At the ML model of the study of a defect (r2SCAN, against HSE06's band edges) level, interstitial H in YTaO4 [C2/c] (remark: further charges may be stable) shows a defect formation energy E_f (EF at midgap, most favorable chemical potentials) of 0.99 eV.
According to ML-r²SCAN, Cu3Al4SbSe6 [R3] has a predicted bandgap of 1.42 eV.
According to ML-r²SCAN, a dilute Cr solute in copper (Cu) has a solution enthalpy referenced to the pure solute element of 0.62 eV.
According to ML-r2SCAN+rVV10 with HSE06 band edges, the ZnGa₂O₄(111)/Ge(100) interface has a valence band offset (ZnGa₂O₄ relative to Ge) of -3.66 eV.